Properties predicted by machine learning for real and hypothetical materials.

Calculations on Mg3Sc2Se6 [C2/m] with ML-DFT-HSE06 yield a predicted band gap of 1.98 eV. Calculations on KBa2SrPOSe [Imm2, No. 44] with ML-GW (G0W0@r2SCAN) yield a predicted band gap of 2.17 eV. With ML-GW (G0W0@r2SCAN), we obtain for Ti8Ge16O47Te [P1, No. 1] a predicted band gap of 3.68 eV. Calculations on CaLa12Sn2PdO24 [R-3, No. 148] with ML-HSEsol yield a predicted band gap of 3.19 eV. Calculations on Na2AlScO4 [F-43m, No. 216] with ML-GW (G0W0@r2SCAN) yield a predicted band gap of 6.45 eV. With ML-DFT-HSE06, we obtain for CsCuHg2F8 [Cmmm, No. 65] a predicted band gap of 2.53 eV. Calculations on Cs3Li3Hf4S11 [P2/m, No. 10] with ML-DFT-HSE06 yield a predicted band gap of 2.22 eV. With ML-DFT-HSE06, we obtain for BiNbO3 [P21, No. 4] a predicted band gap of 0.00 eV. Calculations on HgP2 [P43212] with ML-HSEsol yield a predicted band gap of 1.83 eV. With ML-GW (G0W0@r2SCAN), we obtain for Mg2IrO4 [I4/mmm] a predicted band gap of 0.63 eV. With ML-DD-r2SCANH with spin-orbit coupling, we obtain for GeTeS [P21/c] a predicted band gap of 1.83 eV. With ML-DFT-HSE06, we obtain for NbVO5 [Pmn21, No. 31] a predicted band gap of 3.23 eV. Calculations on YTaF8 [P-1, No. 2] with ML-DFT-HSE06 yield a predicted band gap of 7.45 eV. Calculations on O16H10N4 [P-1, No. 2] with ML-DFT-HSE06 yield a predicted band gap of 4.87 eV. With ML-GW (G0W0@r2SCAN), we obtain for LiZrIrSi [F-43m, No. 216] a predicted band gap of 1.92 eV. Calculations on KUCl4 [C2/c, No. 15] with ML-DFT-HSE06 yield a predicted band gap of 1.38 eV. With ML-DD-RSH-CAM with spin-orbit coupling, we obtain for In2GeSe [I-42d, No. 122] a predicted band gap of 0.41 eV. With ML-DFT-HSE06, we obtain for KNaScInO4 [P21/m, No. 11] a predicted band gap of 4.70 eV. Calculations on SrLaBaTaO6 [Pc, No. 7] with ML-DFT-HSE06 yield a predicted band gap of 5.41 eV. Calculations on C16H12Cl2CoS [P21, No. 4] with ML-DFT-HSE06 yield a predicted band gap of 2.97 eV. Calculations on RbZn2VMoO8 [P-1, No. 2] with ML-DFT-HSE06 yield a predicted band gap of 4.74 eV. Calculations on Li3Mg3P7Pd [P1] with ML-DFT-HSE06 yield a predicted band gap of 0.87 eV. Calculations on La4YSe7 [Cm, No. 8] with ML-DFT-HSE06 yield a predicted band gap of 0.00 eV. Calculations on NiCoV4O12 [I-4, No. 82] with ML-DFT-HSE06 yield a predicted band gap of 3.24 eV.